crystal & space group & system & method & remark & result \\
\hline
platinum indium manganese oxide (PtIn6Mn2O9) & Fm-3m & O_i, in the growth that favours it most & ML-r2SCAN with HSE06 band edges & further charges may be stable & formation energy (EF = Eg/2) 1.83 eV \\
ordered Cd0.5Zn0.5SiP2 & I-4 & Nd_Cd, in the growth that favours it most & ML-r2SCAN with HSE06 band edges & further charges may be stable & formation energy (EF = Eg/2) 2.10 eV \\
yttrium scandium nitride (YScN2) & Fd-3m & Al_Sc, in the growth that favours it most & ML-r2SCAN with HSE06 band edges & further charges may be stable & formation energy (EF = Eg/2) 1.79 eV \\
ordered LiDySe1.2S0.8 & R-3m & Li_Dy, in the growth that favours it most & ML-r2SCAN with HSE06 band edges & further charges may be stable & formation energy (EF = Eg/2) 0.47 eV \\
beryllium arsenide (BeAs2) & C2/c & O_As & an ML model of the study of a defect (r2SCAN, against HSE06's band edges) & further charges may be stable & formation energy of the defect with the Fermi level at mid-gap, under growth conditions that favour it 3.77 eV \\
ordered In0.5Ga0.5As & I-42d & Ca_Ga, in the growth that favours it most & ML-r2SCAN+rVV10 with HSE06 band edges & further charges may be stable & formation energy (EF = Eg/2) 1.86 eV \\
MgS (magnesium sulphide) & Fm-3m & Se_S & an ML model of the study of a defect (r2SCAN, against HSE06's band edges) & further charges may be stable & formation energy of the defect with the Fermi level at mid-gap, under growth conditions that favour it 0.22 eV \\
MgC20N2F28 & P-1 & In_C & an ML model of the study of a defect (r2SCAN+rVV10, against HSE06's band edges) & further charges may be stable & formation energy of the defect with the Fermi level at mid-gap, under growth conditions that favour it 4.43 eV \\
K6O2Se & P-31m & V_O, in the growth that favours it most & ML-r2SCAN with HSE06 band edges & further charges may be stable & formation energy (EF = Eg/2) 0.24 eV \\
calcium manganese cadmium sulfide (Ca4Mn3Cd9S16) & R3m & Ni_i & an ML model of the study of a defect (r2SCAN+rVV10, against HSE06's band edges) & further charges may be stable & formation energy of the defect with the Fermi level at mid-gap, under growth conditions that favour it 1.37 eV \\
Cu2HgGeTe3S & Cm & V_Cu, in the growth that favours it most & ML-r2SCAN+rVV10 with HSE06 band edges & further charges may be stable & formation energy (EF = Eg/2) 0.17 eV \\
Ga5W2Se7S3 & P-1 & Ga_i, in the growth that favours it most & ML-r2SCAN with HSE06 band edges & further charges may be stable & formation energy (EF = Eg/2) 2.10 eV \\
InF3 (indium(III) fluoride) & R-3c & Mn_In, in the growth that favours it most & ML-r2SCAN with HSE06 band edges & further charges may be stable & formation energy (EF = Eg/2) -0.22 eV \\
Ca2Cu(PO4)2 & Cmmm & N_O, in the growth that favours it most & ML-r2SCAN with HSE06 band edges & further charges may be stable & formation energy (EF = Eg/2) 3.04 eV \\
Ag2CdGeTe3Se & Cm & Li_i & an ML model of the study of a defect (r2SCAN+rVV10, against HSE06's band edges) & further charges may be stable & formation energy of the defect with the Fermi level at mid-gap, under growth conditions that favour it 0.69 eV \\
HfMo2O8 & P-31c & Bi on Hf's site, in the growth that favours it most & ML-r2SCAN+rVV10 with HSE06 band edges & further charges may be stable & formation energy (EF = Eg/2) 1.28 eV \\
Se & P3121 & N on Se's site, in the growth that favours it most & ML-r2SCAN+rVV10 with HSE06 band edges & further charges may be stable & formation energy (EF = Eg/2) 3.37 eV \\
iron aluminum chromium oxide (FeAlCrO4) & Imma & O_i, in the growth that favours it most & ML-r2SCAN with HSE06 band edges & further charges may be stable & formation energy (EF = Eg/2) 2.76 eV \\
Be3SnTe4 & Pm & F on Te's site, in the growth that favours it most & ML-r2SCAN+rVV10 with HSE06 band edges & further charges may be stable & formation energy (EF = Eg/2) 2.12 eV \\
tantalum niobium nitride (TaNb2N5) & Cmc21 & Nb_Ta, in the growth that favours it most & ML-r2SCAN with HSE06 band edges & further charges may be stable & formation energy (EF = Eg/2) 0.21 eV \\
MgSnTe2 & I-42d & Fe on Mg's site, in the growth that favours it most & ML-r2SCAN+rVV10 with HSE06 band edges & further charges may be stable & formation energy (EF = Eg/2) 0.39 eV \\
Sc2TeS2 & R3m & Te on Sc's site, in the growth that favours it most & ML-r2SCAN+rVV10 with HSE06 band edges & further charges may be stable & formation energy (EF = Eg/2) 2.02 eV \\
strontium gallium arsenide (Sr3Ga2As4) & C2/c & C_As & an ML model of the study of a defect (r2SCAN+rVV10, against HSE06's band edges) & further charges may be stable & formation energy of the defect with the Fermi level at mid-gap, under growth conditions that favour it 2.32 eV \\
KCa2W2ReO12 & C2/c & Sc_Ca, in the growth that favours it most & ML-r2SCAN with HSE06 band edges & further charges may be stable & formation energy (EF = Eg/2) -0.41 eV \\